These calculated values have been blurred a little, so none is exact.

Applied to a defect pair of substitutional Al on the Ge site and substitutional N on the O site in α-quartz GeO₂, approximate r²SCAN gives the pairing energy for (Al_Ge–N_O)⁺¹ formed from Al_Ge⁰ + N_O⁺¹ (> 0 is attractive) as 1.1 eV.
Property: pairing energy for Fermi level at the conduction band minimum (> 0 is attractive); system: O on P's site next to O on P's site in zinc-blende GaP (F-43m); approximate HSE value: -0.10 eV.
The predicted pairing energy for Fermi level in the middle of the gap (> 0 is attractive) for a defect pair of substitutional Al on the Ge site and substitutional Ga on the Ge site in rutile GeO₂ (P4₂/mnm, tetragonal), using approximate HSE, is -0.18 eV.
We consider a defect pair of substitutional Al on the Y site and an O interstitial in C-type Y₂O₃, for which the approximate r²SCAN pairing energy for (Al_Y–Oᵢ)⁻² formed from Al_Y⁰ + Oᵢ⁻² (> 0 is attractive) is 0.3 eV.
For reference, the approximate HSE pairing energy for Fermi level at the conduction band minimum (> 0 is attractive) for a defect pair of substitutional F on the O site and substitutional Ti on the Ga site in beta-Ga₂O₃ is -0.3 eV.
The approximate r²SCAN data give the pairing energy for (C_O–C_Si)⁺¹ formed from C_O⁺¹ + C_Si⁰ (> 0 is attractive) for a defect pair of substitutional C on the O site and substitutional C on the Si site in alpha-quartz SiO₂ as about 4.27 eV.
For a defect pair of substitutional Al on the In site and substitutional Ge on the In site in bixbyite In₂O₃, the approximate HSE pairing energy for (Al_In–Ge_In)⁺¹ formed from Al_In⁰ + Ge_In⁺¹ (> 0 is attractive) is 0.1 eV.
The approximate PBE0 pairing energy for (Mg_Hf–N_O)⁻¹ formed from Mg_Hf⁻² + N_O⁺¹ (> 0 is attractive) for Mg on Hf's site next to N on O's site in HfO2 (Pca21) (remark: Mg_Hf–N_O(-1) has rearranged away from the named sites; the host may rearrange around Mg_Hf–N_O(-1)) is about 1.25 eV.
The approximate HSE prediction for the pairing energy for (B_Si–Mg_Si)⁻³ formed from B_Si⁻¹ + Mg_Si⁻² (> 0 is attractive) of a defect pair of substitutional B on the Si site and substitutional Mg on the Si site in beta-Si₃N₄ (P6₃/m, hexagonal) is about -0.9 eV.
With the approximate PBE0 functional, the pairing energy for (Ge_Zr–Y_Zr)⁻¹ formed from Ge_Zr⁰ + Y_Zr⁻¹ (> 0 is attractive) for Ge on Zr's site next to Y on Zr's site in monoclinic ZrO2 (P21/c) works out to 0.46 eV.
If approximate r²SCAN is used for a defect pair of substitutional Ta on the Hf site and an interstitial H atom in polar orthorhombic HfO₂ (Pca2₁, orthorhombic), the resulting pairing energy for (Ta_Hf–Hᵢ)⁻¹ formed from Ta_Hf⁰ + Hᵢ⁻¹ (> 0 is attractive) is about 0.5 eV.
In the approximate HSE description of a defect pair of substitutional C on the N site and an interstitial O atom in beta-Si₃N₄ (remark: the host may rearrange around C_N–O_i(-3); the host may rearrange around O_i(-2)), the pairing energy for Fermi level at the conduction band minimum (> 0 is attractive) is -0.69 eV.
If you need the pairing energy for Fermi level at the valence band maximum (> 0 is attractive) for N on Se's site next to Ta on W's site in 2H-WSe2 (P63/mmc), approximate HSE gives about 0.25 eV.
The table lists the approximate PBE0 pairing energy for (Mg_Sc–V_Sc)⁻¹ formed from Mg_Sc⁻¹ + V_Sc⁰ (> 0 is attractive) for a defect pair of substitutional Mg on the Sc site and a Sc vacancy in bixbyite Sc₂O₃ as about 0.1 eV.
[approximate HSE] The pairing energy for Fermi level at the conduction band minimum (> 0 is attractive) for a defect pair of substitutional Hf on the Ga site and substitutional S on the O site in monoclinic Ga₂O₃ is -0.41 eV.
With exchange and correlation described by approximate PBE0, the pairing energy for (Hf_Al–Li_Al)⁻¹ formed from Hf_Al⁺¹ + Li_Al⁻² (> 0 is attractive) for Hf on Al's site next to Li on Al's site in wurtzite AlN (P63mc) is 1.4 eV.
Density functional theory with approximate HSE puts the pairing energy for Fermi level at the valence band maximum (> 0 is attractive) for a defect pair of substitutional C on the As site and Ga on the As site in zinc blende GaAs at 0.58 eV.
The approximate PBE0 functional places the pairing energy for (Ga_Al–N_O)⁺¹ formed from Ga_Al⁰ + N_O⁺¹ (> 0 is attractive) for a defect pair of substitutional Ga on the Al site and substitutional N on the O site in theta-Al₂O₃ at about 0.37 eV.
